In addition, the ML-estimated band gap E_g of Ba₂CoCu₂S₅ is 0.80 electron volts.